The numbers that follow are not calculations or measurements: all are machine-learned estimates of what the specified method would give. Some random noise has been added.

For a single Cr interstitial at the junction of Lu and SiGe (110) (remark: an idealized interface), the segregation energy per atom (most stable interface position minus a position inside the semiconductor) at the ML-DFT (r2SCAN) level of theory is -3.2 eV.
What does ML-DFT (r2SCAN) give for the segregation energy (dopant energy at the best interface site minus that inside the semiconductor) of substitutional S at the plane of contact between TiCu and Si (001) (remark: an idealized interface)? -2.75 eV.
The ML-DFT (r2SCAN) value of the interfacial segregation energy for an interstitial O atom where Pt3Sn meets Si (001) (remark: an idealized interface) is -0.83 eV.
Applied to B substituting for Si at the buried interface of NbCrN (relaxed from COD 1528599)-covered Si (001) (remark: an idealized interface), ML-DFT (r2SCAN) gives the interfacial segregation energy as -1.0 eV.
Within ML-DFT (r2SCAN), the dopant segregation energy (best interface site relative to the semiconductor interior, negative if the interface is preferred) for an interstitial N atom at the interface of Si (111) with an overlayer of NiGe (remark: an idealized interface) comes to about -1.7 eV.
Property: best-site segregation energy; system: an interstitial C atom at the interface between PtGe2 and Si (110) (remark: an idealized interface); ML-DFT (r2SCAN) value: about -1.80 eV.
If ML-DFT (r2SCAN) is used for Sb occupying one Ge site at the interface between a-TiZrO4 and Ge (001) (remark: an idealized interface; a learned potential made the glass), the resulting segregation energy (energy change on moving the dopant from inside the semiconductor to its most stable interface site) is -0.63 eV.
As for the Ta_i defect at the interface between FeB4 and Si (110) (remark: an idealized interface), the dopant segregation energy (best interface site relative to the semiconductor interior, negative if the interface is preferred) with ML-DFT (r2SCAN) comes out at -2.74 eV.
Estimated segregation energy per atom (most stable interface position minus a position inside the semiconductor) for Re on Si (111) with the W_i defect at the interface (remark: an idealized interface) (ML-DFT (r2SCAN)): -2.34 eV.
When the Al-on-Ge substitution at the Ge (001) face beneath a layer of PtAl2 (relaxed from COD 9009032) (remark: an idealized interface) is treated with ML-DFT (r2SCAN), the dopant segregation energy is -0.7 eV.
With exchange and correlation described by ML-DFT (r2SCAN), the segregation energy (negative when the best interface site is more stable than a site inside the semiconductor) for the Au2Ga/Ge (001) interface with a substitutional Si atom (remark: an idealized interface) is about -0.2 eV.
Checked the ML-DFT (r2SCAN) interfacial segregation energy (energy at the preferred interface site, taking the semiconductor interior as zero) for GdSi2 on Si (110) with a single Zr interstitial at the interface (remark: an idealized interface) and got -3.4 eV.
The short answer is that the ML-DFT (r2SCAN) bulk-to-interface transfer energy (dopant energy at the best interface site minus that in the semiconductor) for interstitial C at the junction of TiIr3 and Si (001) (remark: an idealized interface) is about -2.8 eV.
The predicted segregation energy for an interstitial Mo atom at an interface site in the Zn/SiGe (001) stack (remark: an idealized interface), using ML-DFT (r2SCAN), is -2.1 eV.
Density functional theory with ML-DFT (r2SCAN) puts the interfacial segregation energy for an interface between Y3Si5 (AlB2 type with ordered vacancies) and SiGe (001) containing interstitial Mn (remark: an idealized interface) at about -2.4 eV.
What does ML-DFT (r2SCAN) give for the solute segregation energy (energy with the dopant at its preferred interface site less that with it in the semiconductor) of N on the Si sublattice placed at the ScSn2-on-Si (110) interface (remark: an idealized interface)? about -1.9 eV.
